Pd4AuSe8 [R-3] by ML-r²SCAN => formation energy -0.23 eV atom⁻¹
Ba₃ZnGeO₆ [R-3c], O interstitial by ML-HSE (remark: further charges may be stable) => (+/0) defect level above the top of the valence band 0.62 eV
Ir₃Cd in contact with amorphous SiO₂ by ML-r²SCAN (remark: a learned potential made the glass) => work of separation W_sep without relaxation 0.43 J/m^2
MgSe [F-43m], Al substitutional on Mg by ML-r²SCAN+rVV10 with HSE06 band edges (remark: further charges may be stable) => (+/0) defect level above the top of the valence band 3.49 eV
amorphous Co37B47Ni16 by ML-r²SCAN (remark: a learned potential made the glass) => formation energy per atom -0.05 eV atom⁻¹
non-crystalline Ge–As–Sb–Se (34 at.% Ge, 14 at.% As, 6 at.% Sb and 46 at.% Se) by an ML model of a learned potential => density (d) 4.63 g/cm³
Li2(SH)I [Pnma], interstitial Li, in the growth that favours it most by ML-r²SCAN with HSE06 band edges (remark: further charges may be stable) => formation energy for E_F in the middle of the band gap 1.05 eV
amorphous Hf58Si29Ni9La4 oxide by ML-r²SCAN+rVV10 (remark: a learned potential made the glass) => formation energy per atom -3.38 eV atom⁻¹
VIr₃/AlSb(110) by ML-r²SCAN with HSE06 band edges (remark: this method failed a lab check) => Schottky barrier height for electrons 0.98 eV
CaCu₂ [I4₁/amd] by ML-r²SCAN => B_0 61 GPa
BiZn24Ga23O24N24 [Cm] by ML-r²SCAN => predicted band-gap energy 0.93 eV
Bi₁₆PtO₁₉(SO₃)₇ [P1] by ML-HSE => predicted band-gap energy 2.97 eV
non-crystalline Ge–Si–Sb–Se (7 at.% Ge, 4 at.% Si, 7 at.% Sb and 82 at.% Se) by ML-r²SCAN+D3 (remark: a learned potential made the glass) => formation energy per atom -0.07 eV atom⁻¹
KNd(CO₃)₂ [C2/c] by ML-r²SCAN => modulus of rigidity (G) 25.7 GPa
non-crystalline La–B–N–H (22 at.% La, 47 at.% B, 13 at.% N and 18 at.% H, mass density 2.061 g cm⁻³) by ML-r²SCAN+rVV10 (remark: a learned potential made the glass) => modulus of elasticity 108 GPa
Pd₃P₂S₈ [P-3m1], Cl substitutional on S by ML-DD-RSH-CAM (remark: further charges may be stable) => (+/0) defect level above the top of the valence band 2.30 eV
I4/mmm Ba2PbO4(001) on I4/mcm SrS2(100), fit 2 by ML-r²SCAN+rVV10 (remark: this method failed a lab check) => ideal work of separation 0.75 J/m^2
Lu(10-10) on top of ZnSb₂O₆(100) by ML-r²SCAN+rVV10 with HSE06 band edges (remark: this method failed a lab check) => Schottky barrier height for electrons -0.55 eV
K₃BiAs₆Se₁₂ [P-3], Pb substitutional on Bi, growth conditions giving the lowest defect formation energy by ML-r²SCAN+rVV10 with HSE06 band edges (remark: further charges may be stable) => formation energy for E_F in the middle of the band gap 0.05 eV
Ba₃Ga₂Te₆ [C2/c] by ML-r²SCAN+rVV10 => hole effective mass 0.73 mₑ
Sr₂ZnO₃ [Pnma], Ca substitutional on Sr by ML-r²SCAN with HSE06 band edges (remark: further charges may be stable) => (+/0) defect level above the top of the valence band 0.47 eV
TiSb [R-3m] by ML-r²SCAN => B_0 89 GPa
Mg4Sb2O [I4/mmm], (103) surface, from the bulk band edges by ML-HSE => IP 3.97 eV
RbAlVF₆ [Imma], at a temperature of 300 K by ML-r²SCAN+U => isotopically pure κ_ph 1.73 W/(m K)